Machine-learning estimates, not calculations

## wurtzite ZnO (P63mc), Sn on Zn's site next to interstitial Co
ML-estimated HSE06 results
binding energy (positive if they attract) (Sn_Zn(+2) + Co_i(+1) → Sn_Zn–Co_i(+3)): -1.12 eV

## zinc-blende GaP, F_P-Na_Ga complex
ML-HSE06 results
binding energy in the neutral charge state: 4.27 eV